In₂₇NP₂₆ in F-43m, #216
functional: ML-r2SCAN
optical dielectric constant calculated with r2SCAN: 10

Sb₂Se₅Sr₂ in P2₁/c, #14, interstitial H atom (Hᵢ), under the most favorable growth conditions for the defect
functional: ML-r2SCAN+rVV10 with HSE06 band edges
remark: further charges may be stable
ΔHf (EF = E_VBM + Eg/2): 1.3 eV

BaCa₂S₄Zn in Cmcm, #63, neutral Ba vacancy (VBa), in the barium-rich limit
functional: ML-r2SCAN+rVV10
formation energy: 7.6 eV

Y3AlO6 in Pnnm, (100) surface
functional: ML-r2SCAN
specific surface energy: 1.4 J/m^2